Predictions of a model fitted to DFT for materials that may not exist (not simulated directly).

crystal & functional & remark & formation energy [eV/atom] \\
\hline
amorphous Zr78Al16Sc6 oxynitride with 17% N & ML-r2SCAN+rVV10 & a learned potential made the glass & -3.24 \\
amorphous Te41Se48Si11 & ML-r2SCAN+rVV10 & a learned potential made the glass & -0.05 \\